# Surrogate-model predictions

ML-DFT (r2SCAN) run on YBiAl2 (space group Cmcm) finished: lowest free-carrier plasma energy = 2.8 eV
ML-r2SCAN+rVV10 and r2SCAN run on Ba5Ca3Te8 (space group R-3m) finished: effective LO phonon energy ħω_LO = 20 meV
ML-DFT (r2SCAN) run on monoclinic InLaMg11 (space group No. 12) finished: maximum ρλ over the transport axes = 26 ×10⁻¹⁶ Ω m²
ML-DFT (r2SCAN) run on triclinic Ag3In10SbSe19Sn (space group No. 1) finished: longitudinal g_max = 103 mV m/N
ML-r2SCAN+rVV10 run on CaTiO3(001) [Pnma] on a ZrSe3(001) [P21/m] substrate finished: interfacial dipole energy = 0.2 eV
ML-r2SCAN+U shifted to the HSE06 gap run on orthorhombic F20Fe3K6V2 (space group No. 63) finished: direct absorption coefficient at 589 nm = 0 per μm
ML-DFT (r2SCAN) run on orthorhombic O7SbY3 (space group No. 63) finished: me* along c = 0.5 m_e
ML-r2SCAN+U run on PdMoO4 (space group P-1) finished: largest local moment = 1.1 μB